Estimates, from a fitted model

# ML-estimated band gap [electronvolts]; ML-estimated highest optical mode frequency [cm⁻¹]; ML-estimated melting temperature [K]
InAs$_{0.48}$P$_{0.52}$ [F-43m] = 0.88, 312, 1230
As$_{0.74}$P$_{0.26}$ = 0.23, 373, 832
Sr2AlCoO5 = 1.99, 799, 1856
Li0.2K1.8MgF4 = 10.56, 514, 1154
MgH6Br2N2 = 5.62, 2780, 614
Ce1 Se2 Tl1 = 1.56, 165, 1534
Eu2 Mo3 S12 = 1.41, 494, 1102
Ag3 Br17 Pb7 = 2.73, 142, 665
LuMg2H7Pd = 1.47, 1543, 1061
Y$_{1.98}$Eu$_{0.02}$O$_2$S = 4.74, 475, 2388
Fe$_{0.4}$In$_{1.6}$O$_3$ = 2.49, 651, 1942
Tl$_{0.8}$In$_{0.9}$Sn$_{0.1}$Se$_2$ = 1.74, 228, 939
In8 Te13 Zn1 = 1.09, 192, 1022
BaAl2GeSe6 = 2.54, 399, 1220
CsGa$_{0.82}$In$_{0.18}$S$_2$ = 3.52, 411, 1174
Cl2 Co1 H6 O9 = 4.29, 2726, 475
CsPbCl$_{2.67}$Br$_{0.33}$ = 2.86, 171, 815
NaGaSi3Se8 = 2.83, 496, 945
Br2 Cu1 H8 I2 N2 = 1.93, 2776, 516
HAl(SO3)2 [P63mc] = 6.92, 2014, 682
Br26 Cs6 In2 Na2 Se3 = 2.43, 244, 704
Ca$_{0.98}$Sr$_{0.02}$Ni$_2$N$_2$ = 0.81, 700, 1627
Sm0.4Y0.6H3O3 = 5.55, 3489, 963
Tm0.8Ho1.2Se3 = 1.70, 213, 1820
Fe$_{0.51}$Co$_{0.49}$Sb$_2$O$_4$ = 1.89, 721, 1075
TlSbS3 = 1.66, 359, 749
Bi$_{0.036}$Tb$_{0.004}$Te$_{0.06}$Sn$_{0.98}$Se$_{0.98}$ = 0.68, 160, 978
Si$_{0.85}$P$_{0.15}$ = 1.08, 543, 1412
Na1 O3 Te1 = 3.27, 747, 1109
NaLaP$_{1.12}$Hf$_{0.88}$S$_6$ = 2.48, 562, 1336
CdBiSe$_2$F$_{0.01}$I$_{0.99}$ = 1.38, 202, 954
V5Ru2O14 = 0.65, 792, 1628